{"compound": "AgRbSe₃Th", "space_group": "Cmcm", "method": "ML-r2SCAN+rVV10", "E_form (SOC) [eV per atom]": -1.52}